Machine-learning estimates, not calculations

## CaCu5-type ThIr5(0001) with a bcc molybdenum(110) overlayer
ML-predicted r2SCAN+rVV10 results
work of separation: 5.82 J/m²

## cubic germanium telluride (110) with a hexagonal Ru2B3(10-10) overlayer
ML-predicted r2SCAN+rVV10 results
remark: this method failed a lab check: work of separation
work of separation: 1.78 J/m²

## titanium aluminide (101)/diamond-type carbon(111) interface
ML-predicted r2SCAN+rVV10 results
remark: this method failed its lab check
work of separation: 2.19 J/m²

## tetragonal PdHg(101) with a pyrite-type copper disulfide (100) overlayer
ML-predicted r2SCAN+rVV10 results
work of separation: 1.06 J/m²

## B2 TbMg(110) with a tetragonal PdHg(110) overlayer
ML-predicted r2SCAN+rVV10 results
work of separation: 2.41 J/m²

## Pm-3m RuAl(100) on Fm-3m ScB12(100)
ML-predicted r2SCAN+rVV10 results
work of separation: 5.82 J/m²

## bcc lithium(100) with a tetragonal Ta4N5(001) overlayer
ML-predicted r2SCAN+rVV10 results
work of separation: 2.06 J/m²

## rhombohedral CuRhO2(10-14) with a cubic MgSe2(100) overlayer
ML-predicted r2SCAN+rVV10 results
work of separation: 1.39 J/m²